ML-DFT (r2SCAN) predicts that a neutral Ir vacancy in YTiIr2Ga (space group I-4m2) (Ir-rich) has an E_f of 2.37 eV. ML-DFT (r2SCAN) gives a neutral vacancy on the As sublattice in B2AsN (space group P6_3/mmc) (As-rich) an E_f of 3.94 eV. ML-DFT (r2SCAN) gives a neutral vacancy on the Fe sublattice in Ir2Ni4FeCu (space group P4/mmm) (Fe-rich) an E_f of 2.09 eV. ML-DFT (r2SCAN) gives a neutral vacancy on the Ge sublattice in Ge3N4 (space group P31c) (Ge-rich) an E_f of 6.66 eV. ML-r2SCAN+rVV10 predicts that a neutral vacancy on the Te sublattice in Bi2Te3 (space group R-3m) (Te-rich) has an E_f of 1.84 eV. ML-DFT (r2SCAN) gives a neutral vacancy on the O sublattice in CuPdLa2As2O2 (space group P-4m2) (O-rich) an E_f of 5.61 eV. ML-r2SCAN+U gives a neutral vacancy on the O sublattice in CuErO2 (space group R-3m) (O-rich) an E_f of 5.90 eV. ML-DFT (r2SCAN) predicts that a neutral vacancy on the Ga sublattice in ordered GaSb0.125As0.875 (space group F-43m) (Ga-rich) has an E_f of 2.89 eV.